| Crystal | Space group | Method | Energy separation between the two lowest conduction bands [eV] |
|---|---|---|---|
| K5PbBrCl2O3 | Cm | ML-r2SCAN+rVV10 | 2.8 |